Machine-learning estimates, not calculations

Task: estimate the ML-estimated HSE06 result for the Ca_{Ga}-Y_{Zn} associate in monoclinic GaInO4Zn (P2/m, no. 10) (chemically ordered alloy).
Answer: binding energy of the complex (> 0 is attractive) for (Ca_{Ga}–Y_{Zn})^+1 formed from Ca_{Ga}^0 + Y_{Zn}^+1 0.14 eV

Q: What does estimated HSE06 give for the N_{Si}-Fe_{i} associate in diamond cubic Si?
A: The binding energy of the complex (> 0 is attractive) for (N_{Si}–Fe_{i})^0 formed from N_{Si}^0 + Fe_{i}^0 is 1.31 eV.

Task: estimate the surrogate HSE06 result for the Na_{B}-V_{N} associate in hexagonal BN.
Answer: binding energy of the complex (> 0 is attractive) for (Na_{B}–V_{N})^-2 formed from Na_{B}^-2 + V_{N}^0 3.92 eV

Q: What does ML-r²SCAN give for diffusion of the Se_{O}-V_{O} complex in polar orthorhombic HfO2 (2+ charge state)?
A: The migration barrier is 1.89 eV.

Task: estimate the estimated HSE06 result for Te on N's site next to a vacancy of Ga in wurtzite GaN (P63mc).
Answer: binding energy of the complex (> 0 is attractive) for neutral defects 5.98 eV

Q: What does ML-predicted HSE06 give for the Ta_{Ga}-Li_{i} associate in beta-Ga2O3?
A: The binding energy of the complex (> 0 is attractive) for (Ta_{Ga}–Li_{i})^+1 formed from Ta_{Ga}^0 + Li_{i}^+1 is 0.12 eV.

Task: estimate the ML-estimated r²SCAN result for Pt migration by the interstitial mechanism in TiO2 (P42/mnm) (rutile, charge +4).
Answer: migration barrier 1.76 eV

Q: What does surrogate HSE06 give for the Be_{Al}-La_{Al} associate in corundum (Al2O3)?
A: The binding energy of the complex (> 0 is attractive) for (Be_{Al}–La_{Al})^+2 formed from Be_{Al}^+1 + La_{Al}^+1 is 1.05 eV.

Q: What does surrogate HSE06 give for the Be_{Ga}-Ca_{Ga} associate in GaSb-I?
A: The binding energy of the complex (> 0 is attractive) for neutral defects is 0.07 eV.

Q: What does ML-estimated HSE06 give for La on Sc's site next to interstitial H in cubic Sc2O3 (Ia-3) (remark: shallow levels aren't counted)?
A: The E(+1/−1) - E_VBM is 3.7 eV.

Q: What does ML-predicted HSE06 give for the Mg_{Y}-O_{i} associate in cubic O3Y2 (Ia-3, no. 206)?
A: The binding energy of the complex (> 0 is attractive) for (Mg_{Y}–O_{i})^-1 formed from Mg_{Y}^-1 + O_{i}^0 is 0.43 eV.

Task: estimate the ML-estimated HSE06 result for the Fe_{Al}-Sn_{Al} associate in w-AlN.
Answer: binding energy of the complex (> 0 is attractive) for (Fe_{Al}–Sn_{Al})^-2 formed from Fe_{Al}^-1 + Sn_{Al}^-1 -0.11 eV

Task: estimate the ML-estimated HSE06 result for As on C's site next to interstitial F in C (Fd-3m).
Answer: binding energy of the complex (> 0 is attractive) for (As_{C}–F_{i})^0 formed from As_{C}^+1 + F_{i}^-1 0.89 eV

Task: estimate the estimated r²SCAN result for diffusion of the H_{Si}-V_{Si} complex in 3C-CSi (1+ charge state).
Answer: migration barrier 3.98 eV

Task: estimate the ML-estimated HSE06 result for interstitial Cr next to interstitial vanadium (V, which isn't a vacancy) in ZnTe (F-43m).
Answer: binding energy of the complex (> 0 is attractive) for (Cr_{i}–vanadium_{i})^+3 formed from Cr_{i}^+1 + vanadium_{i}^+2 -0.23 eV

Task: estimate the estimated HSE06 result for diffusion of the Ti_{Mg}-V_{Mg} complex in rock-salt MgO (2- charge state).
Answer: migration barrier 2.51 eV

Task: estimate the surrogate HSE06 result for the Si_{Se}-H_{i} associate in sphalerite SeZn.
Answer: binding energy of the complex (> 0 is attractive) for EF at the CBM 0.49 eV

Task: estimate the ML-estimated HSE06 result for the Cd_{Al}-Hf_{Al} associate in rhombohedral AlLaO3 (remark: shallow levels aren't counted).
Answer: E(+1/0) - E_VBM 0.54 eV

Task: estimate the ML-predicted r²SCAN result for I migration by the vacancy mechanism in CdTe (F-43m) (zinc-blende, on Te's site, paired with a vacancy of Te, charge -1).
Answer: migration barrier 1.89 eV

Task: estimate the ML-estimated HSE06 result for the Mg_{Ge}-Si_{Ge} associate in α-quartz GeO2.
Answer: binding energy of the complex (> 0 is attractive) for (Mg_{Ge}–Si_{Ge})^+2 formed from Mg_{Ge}^+2 + Si_{Ge}^0 0.47 eV

Task: estimate the surrogate HSE06 result for the Al_{Si}-O_{i} associate in alpha-quartz O2Si (remark: shallow levels aren't counted).
Answer: E(0/−1) - E_VBM 2.78 eV

Q: What does surrogate HSE06 give for the B_{La}-S_{O} associate in hexagonal La2O3?
A: The binding energy of the complex (> 0 is attractive) for neutral defects is 1.52 eV.

Task: estimate the ML-HSE06 result for the Be_{W}-N_{S} associate in 2H-S2W.
Answer: binding energy of the complex (> 0 is attractive) for EF at the CBM -1.44 eV

Q: What does ML-predicted r²SCAN give for diffusion of the B_{Pt}-V_{Pt} complex in fcc Pt?
A: The migration barrier is 0.95 eV.